# Estimates from a network trained on simulations (not first-principles results)

Formula & Symmetry & Functional & Remark & Amorphous limit of the lattice thermal conductivity [W m⁻¹ K⁻¹] \\
\hline
YbAuSi & P-62m & ML-r2SCAN meta-GGA & probably metallic, and in good metals electrons carry most of the heat & 0.605 \\
Zn2Ir3CuAl4 & P-4m2 & ML-r2SCAN meta-GGA & probably metallic, and in good metals electrons carry most of the heat & 0.89 \\
monoclinic BiTa$_{5}$ intermetallic & Cc, No. 9 & ML-r2SCAN+rVV10 & probably metallic, and in good metals electrons carry most of the heat & 0.554 \\
cubic Zn$_{2}$BiPtO$_{6}$ (zinc bismuth platinum oxide) & Fm$\bar{3}$m, No. 225 & ML-r2SCAN meta-GGA & probably metallic, and in good metals electrons carry most of the heat & 1.09 \\
orthorhombic WCoSi (tungsten cobalt silicide) & Amm2, No. 38 & ML-r2SCAN meta-GGA & probably metallic, and in good metals electrons carry most of the heat & 1.38 \\
orthorhombic CaMg$_{6}$N$_{2}$ (calcium magnesium nitride) & I222, No. 23 & ML-r2SCAN meta-GGA & probably metallic, and in good metals electrons carry most of the heat & 1.14 \\
orthorhombic Ba$_{3}$Ge (barium germanide) & Pnma, No. 62 & ML-r2SCAN meta-GGA & probably metallic, and in good metals electrons carry most of the heat & 0.230 \\
tetragonal CaYPd$_{5}$P$_{2}$ (calcium yttrium palladium phosphide) & P4/mmm, No. 123 & ML-r2SCAN meta-GGA & probably metallic, and in good metals electrons carry most of the heat & 0.86 \\
monoclinic MgBH$_{4}$ & P2$_{1}$/c, No. 14 & ML-r2SCAN meta-GGA & - & 1.77 \\
Sr3Ba2Zn2P4 & P-3m1 & ML-r2SCAN meta-GGA & probably metallic, and in good metals electrons carry most of the heat & 0.564 \\
monoclinic NdNbO$_{4}$ (neodymium niobate) & P2$_{1}$/c, No. 14 & ML-r2SCAN meta-GGA & - & 1.19 \\
monoclinic Sc$_{2}$NbS$_{3}$ (scandium niobium sulfide) & P2$_{1}$/m, No. 11 & ML-r2SCAN+rVV10 & probably metallic, and in good metals electrons carry most of the heat & 1.13 \\
rhombohedral Mg$_{6}$NiIr$_{5}$ intermetallic & R$\bar{3}$m, No. 166 & ML-r2SCAN meta-GGA & probably metallic, and in good metals electrons carry most of the heat & 0.91 \\
monoclinic HfAl intermetallic & Cm, No. 8 & ML-r2SCAN meta-GGA & probably metallic, and in good metals electrons carry most of the heat & 0.84 \\
cubic Mn$_{3}$MoN (manganese molybdenum nitride) & Pm$\bar{3}$m, No. 221 & ML-r2SCAN meta-GGA & probably metallic, and in good metals electrons carry most of the heat & 1.40 \\
Hf3TiSb2P2 & P3m1 & ML-r2SCAN meta-GGA & probably metallic, and in good metals electrons carry most of the heat & 0.804 \\
hexagonal W$_{2}$Rh$_{7}$ intermetallic & P$\bar{6}$2m, No. 189 & ML-r2SCAN meta-GGA & probably metallic, and in good metals electrons carry most of the heat & 1.18 \\
trigonal SrHf$_{2}$P$_{3}$ (strontium hafnium phosphide) & P$\bar{3}$m1, No. 164 & ML-r2SCAN meta-GGA & probably metallic, and in good metals electrons carry most of the heat & 0.84 \\
MnNi3TeO8 & C2/m & ML-r2SCAN+U & - & 1.52 \\
Mg3NbP4 & P4/mmm & ML-r2SCAN meta-GGA & probably metallic, and in good metals electrons carry most of the heat & 1.13 \\
hexagonal Nb$_{4}$InC$_{2}$Sn & P$\bar{6}$m2, No. 187 & ML-r2SCAN meta-GGA & probably metallic, and in good metals electrons carry most of the heat & 1.10 \\
TaNi6Be & Fm-3m & ML-r2SCAN meta-GGA & probably metallic, and in good metals electrons carry most of the heat & 1.40 \\
monoclinic Pb$_{2}$Y$_{2}$O$_{5}$ (lead yttrium oxide) & P2$_{1}$/c, No. 14 & ML-r2SCAN meta-GGA & - & 0.661 \\
Ti2Pt9Sr & P4/mmm & ML-r2SCAN meta-GGA & probably metallic, and in good metals electrons carry most of the heat & 0.769 \\